Estimates for ideal, clean interfaces

Fd-3m Fe3O4(100) on P4mm BaTiO3(110) was studied in estimated r²SCAN+rVV10 (remark: this method failed a lab check: work of separation), where its work of separation equals 1.52 J/m².

the CuZn(110)–ζ-Fe2N-type Mo2C(101) interface was studied in estimated r²SCAN+rVV10 (remark: this method has passed no lab check, and failed one on pairs that react), where its work of separation equals 3 J/m².

RuAl(100) deposited on CrSi2(10-10) was studied in estimated r²SCAN+rVV10 (remark: this method failed a lab check: work of separation), where its work of separation equals 6.12 J/m².

PtGe2(010) deposited on TiAlN2(001) [rock salt (100)] was studied in estimated r²SCAN+rVV10, where its work of separation equals 2.01 J/m².

Within estimated r²SCAN+rVV10, Sr(001) on Ta2Si(112) (CuAl2 structure) (remark: this method has passed no lab check, and failed one on pairs that react) is found to have a work of separation of 1.84 J/m².

Pbcn W2C(101) on F-43m LiAlSi(110) was studied in estimated r²SCAN+rVV10 (remark: this method failed a lab check: work of separation), where its work of separation equals 3.09 J/m².

PdGe(011) deposited on Ho2O2Se(01-11) was studied in estimated r²SCAN+rVV10 (remark: this method failed a lab check: work of separation), where its work of separation equals 0.92 J/m².

Pd3Sn(111) deposited on CaPtF6(11-20) was studied in estimated r²SCAN+rVV10 (remark: this method failed a lab check: work of separation), where its work of separation equals 0.8 J/m².

the Sr(111)–CrB-type TaB(101) interface was studied in estimated r²SCAN+rVV10 (remark: this method has passed no lab check, and failed one on pairs that react), where its work of separation equals 1.92 J/m².

Within estimated r²SCAN+rVV10, Fe3O4(111) deposited on FeSn(10-10) is found to have a work of separation of 1.69 J/m².

Pd2Ge(11-21) deposited on Cd(0001) was studied in estimated r²SCAN+rVV10, where its work of separation equals 1.79 J/m².

Nb3B4(001) deposited on SrS(100) was studied in estimated r²SCAN+rVV10 (remark: this method failed a lab check: work of separation), where its work of separation equals 0.98 J/m².